Approximate values from a learned model for real and hypothetical materials (not calculations)

When RbPuO2(CO3) (space group P63/mmc) is calculated with ML-DFT (r2SCAN), the ⟨ω_ph⟩ is 447 cm-1. When monoclinic YCrO4H (space group C2/m, No. 12) is calculated with ML-DFT (r2SCAN), the ⟨ω_ph⟩ is 548 cm-1. We ran ML-DFT (r2SCAN) on orthorhombic BeAl2Se4 (space group Cmcm, No. 63) and found that its ⟨ω_ph⟩ is 233 cm-1. We ran ML-DFT (r2SCAN) on rhombohedral Sr6LaAl(BO3)6 (space group R-3, No. 148) and found that its ⟨ω_ph⟩ is 476 cm-1. We ran ML-r²SCAN+U on triclinic Nb2V3Ni3O14 (space group P1, No. 1) and found that its ⟨ω_ph⟩ is 377 cm-1. When trigonal Tl2LiMoF6 (space group P-3m1, No. 164) is calculated with ML-DFT (r2SCAN), the ⟨ω_ph⟩ is 212 cm-1. When Na3AuO3 (space group P42/mnm) is calculated with ML-DFT (r2SCAN), the ⟨ω_ph⟩ is 283 cm-1. We ran ML-DFT (r2SCAN) on KBi2NiS4 (space group Cmc21) and found that its ⟨ω_ph⟩ is 153 cm-1. When V2As7Se4S9 (space group P23) is calculated with ML-DFT (r2SCAN), the ⟨ω_ph⟩ is 195 cm-1. We ran ML-DFT (r2SCAN) on Ra3SiO5 (space group I4/mcm) and found that its ⟨ω_ph⟩ is 295 cm-1. When cubic Fe8RuS8 (space group Fm-3m, No. 225) is calculated with ML-DFT (r2SCAN), the ⟨ω_ph⟩ is 248 cm-1. When orthorhombic RaMgF4 (space group Cmc21, No. 36) is calculated with ML-DFT (r2SCAN), the ⟨ω_ph⟩ is 245 cm-1. When cubic Tl2SeCl6 (space group Fm-3m, No. 225) is calculated with ML-r²SCAN+rVV10, the ⟨ω_ph⟩ is 127 cm-1. We ran ML-DFT (r2SCAN) on orthorhombic YCr2S4 (space group Imma, No. 74) and found that its ⟨ω_ph⟩ is 216 cm-1. When NaCoFeF6 (space group P-31c) is calculated with ML-r²SCAN+U, the ⟨ω_ph⟩ is 271 cm-1. When rhombohedral KTmO2 (space group R-3m, No. 166) is calculated with ML-r²SCAN+rVV10, the ⟨ω_ph⟩ is 266 cm-1. When monoclinic Ga5O3N3 (space group C2, No. 5) is calculated with ML-DFT (r2SCAN), the ⟨ω_ph⟩ is 406 cm-1. When tetragonal ScBi3Sb2 (space group I4mm, No. 107) is calculated with ML-DFT (r2SCAN), the ⟨ω_ph⟩ is 91 cm-1. We ran ML-r²SCAN+rVV10 on tetragonal Cr3Ni2GeTe9 (space group I-4, No. 82) and found that its ⟨ω_ph⟩ is 136 cm-1. When (C8H14N2)Au2 (space group P-1) is calculated with ML-r²SCAN+rVV10, the ⟨ω_ph⟩ is 1122 cm-1. When monoclinic BeSnAsP (space group Cc, No. 9) is calculated with ML-r²SCAN+rVV10, the ⟨ω_ph⟩ is 273 cm-1. When orthorhombic In2RhS4 (space group Imma, No. 74) is calculated with ML-DFT (r2SCAN), the ⟨ω_ph⟩ is 199 cm-1. When monoclinic Ag2SiS3 (space group Cc, No. 9) is calculated with ML-DFT (r2SCAN), the ⟨ω_ph⟩ is 212 cm-1. We ran ML-DFT (r2SCAN) on CaCd3O4 (space group Cmmm) and found that its ⟨ω_ph⟩ is 244 cm-1.